Machine-learning estimates, not calculations

hexagonal Co (10-11)/orthorhombic CaAg (001) junction by ML-predicted r²SCAN+rVV10 → interface separation energy 2.4 J/m²
β-Ta2N (0001)/rhombohedral Bi (01-15) junction by ML-predicted r²SCAN+rVV10 → interface separation energy 2.45 J/m²
Pm-3m LuMg(110) on I4/mmm Sm2O2Te(103) by ML-predicted r²SCAN+rVV10 (remark: this method failed a lab check: work of separation) → interface separation energy 1.65 J/m²
tetragonal TaP (001)/tetragonal BaS3 (001) junction by ML-predicted r²SCAN+rVV10 (remark: this method failed a lab check: work of separation) → interface separation energy 3.14 J/m²
Pnnm CrB4(001) on R-3m B6P(10-11) by ML-predicted r²SCAN+rVV10 (remark: this method failed a lab check: work of separation) → interface separation energy 3.62 J/m²
tetragonal Ir3Si (001)/cubic BaSnO3 (100) junction by ML-predicted r²SCAN+rVV10 (remark: this method failed a lab check: work of separation) → interface separation energy 2.1 J/m²
orthorhombic VB (010)/monoclinic Ti8Se3 (20-1) junction by ML-predicted r²SCAN+rVV10 → interface separation energy 4.71 J/m²
cubic YZn (100)/bcc Li (100) junction by ML-predicted r²SCAN+rVV10 → interface separation energy 1.94 J/m²
rhombohedral SrSn2As2 (0001)/cubic GaP (110) junction by ML-predicted r²SCAN+rVV10 (remark: this method failed a lab check: work of separation) → interface separation energy 0.51 J/m²
Au(001) on TiO2-ended BaTiO3(001) (cubic perovskite structure) by ML-predicted r²SCAN+rVV10 (remark: this method failed a lab check: a work of adhesion's change between two substrates) → work of interfacial separation per unit area 0.96 J/m²
Li2O (111) (antifluorite type)–CuZn (110) interface by ML-predicted r²SCAN+rVV10 (remark: this method failed a lab check: a work of adhesion's change between two substrates) → work of interfacial separation per unit area 0.7 J/m²
Fddd TiSi2(111) on R-3m RbTmS2(10-14) by ML-predicted r²SCAN+rVV10 (remark: this method failed a lab check: work of separation) → interface separation energy 0.7 J/m²
fluorite CaF2 (110)/cubic Li2S (110) junction by ML-predicted r²SCAN+rVV10 → interface separation energy 1.05 J/m²
hexagonal Ru (10-11)/hexagonal HfB2 (10-11) junction by ML-predicted r²SCAN+rVV10 → interface separation energy 5.04 J/m²
P63/mmc C(0001) on I41md TaP(101) by ML-predicted r²SCAN+rVV10 → interface separation energy 0.38 J/m²
R-3c Ni3C(10-14) on Im-3m Mo(100) by ML-predicted r²SCAN+rVV10 → interface separation energy 5.06 J/m²
cubic AlP (110)/tetragonal PbF4 (001) junction by ML-predicted r²SCAN+rVV10 → interface separation energy 2.77 J/m²
tetragonal Mo5Ge3 (110)/orthorhombic BeSiN2 (010) junction by ML-predicted r²SCAN+rVV10 (remark: this method failed a lab check: work of separation) → interface separation energy 2.44 J/m²
orthorhombic BaZnF4 (010)/rhombohedral Bi2Te3 (0001) junction by ML-predicted r²SCAN+rVV10 → interface separation energy 0.2 J/m²
NaCl (001) (rock salt type)–Os (0001) interface by ML-predicted r²SCAN+rVV10 (remark: this method failed a lab check: a work of adhesion's change between two substrates) → work of interfacial separation per unit area 0.45 J/m²
P63/mmc Mo2GaC(10-12) on Fm-3m NiO(100) by ML-predicted r²SCAN+rVV10 (remark: this method failed a lab check: work of separation) → interface separation energy 1.8 J/m²
vacancy-ordered double perovskite Cs2ZrCl6 (110)/tetragonal AlInAs2 (100) [zincblende (110)] junction by ML-predicted r²SCAN+rVV10 → interface separation energy 0.24 J/m²
Pm-3m FeCo(110) on P63/mcm Hf5Si3(10-10) by ML-predicted r²SCAN+rVV10 → interface separation energy 4.67 J/m²
Sr-terminated SrHfO3 (101) (orthorhombic perovskite type)–Li (110) interface by ML-predicted r²SCAN+rVV10 (remark: this method failed a lab check: a work of adhesion's change between two substrates) → work of interfacial separation per unit area 0.91 J/m²
body-centered tetragonal In (101)/cubic Pd13Te3 (111) junction by ML-predicted r²SCAN+rVV10 → interface separation energy 3.04 J/m²
CsCl-type ThTe (110)/perovskite CaSnO3 (001) junction by ML-predicted r²SCAN+rVV10 (remark: this method failed a lab check: work of separation) → interface separation energy 4.03 J/m²
trigonal MgBe2N2 (0001)/rhombohedral Bi2Te3 (0001) junction by ML-predicted r²SCAN+rVV10 → interface separation energy 0.29 J/m²
V2O5 (001) (shcherbinaite type)–Ru (0001) interface by ML-predicted r²SCAN+rVV10 (remark: this method failed a lab check: a work of adhesion's change between two substrates) → work of interfacial separation per unit area 1.19 J/m²
fcc Al (111)/hexagonal InN (0001)A junction by ML-predicted r²SCAN+rVV10 (remark: this method failed a lab check: work of separation) → interface separation energy 2.6 J/m²
TiB (101) (FeB type)–Sr (001) interface by ML-predicted r²SCAN+rVV10 (remark: this method has passed no lab check, and failed one on pairs that react) → work of interfacial separation per unit area 1.87 J/m²
P63/mmc V2AlC(0001) on P63mc ZnS(0001)A by ML-predicted r²SCAN+rVV10 (remark: this method failed a lab check: work of separation) → interface separation energy 2.09 J/m²
tetragonal Sn (101)/cubic CoAl (111) junction by ML-predicted r²SCAN+rVV10 → interface separation energy 3.41 J/m²